Learned estimates of DFT results for known or invented materials (not simulated directly)

| Crystal | Symmetry | System | Functional | Lattice contribution to thermal conductivity in the isotopically pure limit [W m-1 K-1] |
|---|---|---|---|---|
| cubic ZnKF₃ | No. 221 | at 300 K | ML-r²SCAN | 3.2 |